Estimated by a model fitted to DFT

## tetragonal SrHBr(001) covered by WC-type MoP(10-11)
ML-r2SCAN+rVV10 results
remark: this method failed a lab check: work of separation
work of separation: 0.7 J/m²

## tetragonal AgGaS2(101) covered by hexagonal TaB2(10-11)
ML-r2SCAN+rVV10 results
remark: this method failed a lab check: work of separation
work of separation: 1.3 J/m²